Ga<sub>3</sub>FeO<sub>6</sub> in R-3, Cu on the Ga site by ML-r2SCAN with HSE06 band edges (remark: further charges may be stable) => transition level above valence band (0/-1) 2.31 eV
Ga(NH3)2Cl3 in C2/m by ML-r2SCAN+rVV10 => hole mass 2.59 m_e